Estimated by a model fitted to DFT

Calculations on the O-Re pair (O_i–Re_Zn) in sphalerite zinc selenide with ML-predicted HSE06 (remark: shallow levels aren't counted) yield a (0/+) charge transition level above the VBM of 1.7 eV.